In place of calculations or measurements, all entries below give a machine-learned model's estimate of what the named method would yield. Some random noise has been added.

Going by ML-r2SCAN, the segregation energy (minimum dopant energy over interface sites minus its energy within the semiconductor) for substitutional C where NiSi2 meets SiGe(001) (remark: an idealized interface) should be 0.35 eV.
At the ML-HSE06 level, the neutral-state binding energy for a pair of adjacent defects in In0.5Ga0.5As, with In and Ga in alternate (001) planes (the real alloy is mostly random) comprising one C atom in place of a host Ga atom and Hf on the In sublattice is about 0.3 eV.
With exchange and correlation described by ML-HSE06, the neutral complex binding energy for a vacancy left by a missing Se atom and Sc occupying one Mo site side by side in monolayer MoSe2 is about 1.8 eV.
The work of adhesion (energy per area to part the interface into relaxed surfaces, leaving the impurity where the energy is lower) obtained with ML-r2SCAN+rVV10 for Be(0001) on Mo-ended rhombohedral MoB2-type MoB2(0001) with an amount of F equivalent to 0.14 ML where the two meet (remark: this method has passed no lab check, and failed one on pairs that react) is 2.4 J/m2.
The ML-HSE06 data give the binding energy (cost of moving the two defects far apart, all species neutral) for one Br atom in place of a host S atom next to a single vanadium interstitial in bulk 2H-WS2 as 0.9 eV.
For a film of Cu(111) on B-ended CuAl2-type Mo2B(001) with Cl at a coverage of 2/3 ML at the interface (remark: this method has passed no lab check, and failed one on pairs that react), the relaxed adhesion energy (work per area to split the interface, minimized over which surface keeps the impurity) at the ML-r2SCAN+rVV10 level of theory is 1.6 J/m2.
Based on ML-HSE06, the neutral-pair binding energy (positive when the pair is more stable than its separate neutral parts) for a single S atom replacing N and the Ge-on-Si substitution side by side in β-Si3N4 is estimated at 1.41 eV.
The predicted neutral-state binding energy for interstitial Ru adjacent to a single N atom replacing Ge in germanium, using ML-HSE06, is 1.9 eV.
The binding energy obtained with ML-HSE06 for a complex of interstitial H and the Ag_Ge substitutional defect at nearest-neighbour separation in SiGe, ordered as zinc blende (the real alloy is random) (remark: all defects neutral) is about 1.98 eV.
ML-HSE06 neutral complex binding energy for the 1NN complex of substitutional Pd on the Mo site with a single Mo vacancy in MoS2 (P63/mmc): 0.8 eV.
